Estimated by a model fitted to DFT

ML-estimated r²SCAN+rVV10 predicts that cubic GeTe(100)/InI(010) has a work of separation of 0.34 J m⁻².
ML-estimated r²SCAN+rVV10 gives InF₃(011̄2)/SrCl₂(111) a work of separation of 0.8 J m⁻².
ML-estimated r²SCAN+rVV10 gives Pm-3m YB6(110) on Cmcm Hf3AlN(001) a work of separation of 4.18 J m⁻².
ML-estimated r²SCAN+rVV10 gives Fm-3m TbAs(100) on Fm-3m Cu(110) a work of separation of 1.88 J m⁻².
ML-estimated r²SCAN+rVV10 predicts that NdSb(100)/Ti₂GaN(101̄1) has a work of separation of 1.5 J m⁻².
ML-estimated r²SCAN+rVV10 predicts that Rh(111)/KLaTe₂(0001) (remark: this method failed a lab check: work of separation) has a work of separation of 0.39 J m⁻².
ML-estimated r²SCAN+rVV10 predicts that NbAu₂(101̄0)/Cu₃Sn(100) has a work of separation of 3.49 J m⁻².
ML-estimated r²SCAN+rVV10 predicts that P63/mcm Hf5Ge3(0001) on F-43m AlP(111)A (remark: this method failed a lab check: work of separation) has a work of separation of 2.67 J m⁻².